Estimates, from a fitted model

For each compound: ML-estimated energy gap [electron volts]; ML-estimated linear thermal expansion coefficient [10⁻⁶/K]; ML-estimated thermal conductivity [W/mK]; ML-estimated Debye characteristic temperature [kelvins]
rhombohedral GdKO8Te3 [R-3, No. 148]: 3.6 16.7 1.26 260
Li0.73Ag0.27GaSe2: 2.5 10.2 1.47 240
Cs2LiSnCl6: 2.4 34.4 0.54 170
orthorhombic Ga5P3STe2 [Pmm2, No. 25]: 1.7 7.8 3.23 290
NI: 2.1 43.2 2.59 120
Cs2SiH3Cl3 [Fm-3m]: 5.5 36.9 0.67 150
H2NaO9P3: 7.6 23.2 1.65 410
Ce4Se2.98Te0.02O4: 1.6 14.1 2.65 280
Ba2Se5Sm2: 2.1 12.5 0.95 210
AgBaSmTe3: 1.4 15.4 0.78 170
Ba4Pb2Se9Sr: 1.4 15.0 0.467 180
Cs2AgBiBr4.89I1.11: 2.2 25.6 0.315 130
CsMn0.94O0.06N: 1.1 21.0 2.75 200
Tm1.4Er0.6O3: 5.3 8.5 6.0 390
Zn2Ge0.9Si0.1O4 [R-3]: 4.8 1.1 6.2 380
LiI0.92F0.08: 5.9 56.5 0.88 200
Yb2Se2.7S0.3O12: 3.9 11.6 2.73 300
AgCrTe2: 0.04 11.4 0.64 140
CuO2V: 1.8 9.0 5.0 450
SrVSb: 0.36 14.2 3.59 230
Zn0.9Cu0.1S: 2.8 8.3 5.5 330
AgIn0.02Ga0.98S2: 2.6 6.3 1.21 250
CdLi2Se6Si2: 2.9 11.2 1.29 220
BaRbAuSnSe4: 1.8 20.3 0.476 150